According to ML-r2SCAN, Mo5Ge4 (space group Pnma) (remark: without LO-TO splitting) has a highest Γ-point phonon frequency of 313 cm⁻¹.
At the ML-r2SCAN level, Hg5Zr3Hf2O15 (space group Cm) (remark: without LO-TO splitting) shows a highest Γ-point phonon frequency of 763 cm⁻¹.
According to ML-r2SCAN+U, MnV7Te12 (space group P1) (remark: without LO-TO splitting) has a highest Γ-point phonon frequency of 248 cm⁻¹.
According to ML-r2SCAN+rVV10, Sr4CaCu2Te4S2 (space group Cmmm) (remark: without LO-TO splitting) has a highest Γ-point phonon frequency of 277 cm⁻¹.
According to ML-r2SCAN0, Ba2MnTiO6 (space group R3m) (remark: without LO-TO splitting) has a highest Γ-point phonon frequency of 757 cm⁻¹.
At the ML-r2SCAN+rVV10 level, Ag2BeGeS4 (space group I-42m) (remark: without LO-TO splitting) shows a highest Γ-point phonon frequency of 516 cm⁻¹.
At the ML-r2SCAN+U level, zinc antimonate (space group P42/mnm) (remark: without LO-TO splitting) shows a highest Γ-point phonon frequency of 796 cm⁻¹.
At the ML-HSE06 level, HfZr2O6 (space group Pnma) (remark: without LO-TO splitting) shows a highest Γ-point phonon frequency of 783 cm⁻¹.